Formula	Symmetry	Functional	Electron density-of-states effective mass [m0]
PtAc4TlO8	Cmmm	ML-DFT-r2SCAN	5.6